# ML estimates (not calculations)

amorphous Si₂₁.₁Sr₁₂.₆Al₄.₆O₆₁.₇
functional: an ML model of a learned potential
density: 3.14 g/cm³

BiZnO₂Br [P2₁/m, No. 11]
functional: ML-GW (G0W0 from HSE06)
estimated band gap: 4.90 eV

Y₄Au₅Zn₃ [Pm, No. 6]
functional: ML-DFT (r2SCAN)
bulk modulus: 94 GPa

Pt₂Si(100) on ZnPtF₆(011̄2)
functional: ML-r²SCAN+rVV10 with HSE06 band edges
remark: this method failed a lab check
electron barrier: 1.09 eV